Crystal & Space group & Method & Small-sphere absorption in water over the 700–1350 nm range [μm²/μm³] \\
\hline
ordered Ba$_{2.5}$Sr$_{1.5}$CaNi$_9$Bi$_2$ & Imm2, #44 & ML-r²SCAN & 6.22 \\
Ca$_3$Pd$_8$Ni & R3m, #160 & ML-r²SCAN & 4.61 \\
Hf$_2$NbRh$_5$ & Pm, #6 & ML-r²SCAN & 3.90 \\
CuMoS$_4$ & Amm2, #38 & ML-r2SCAN+rVV10 & 4.51 \\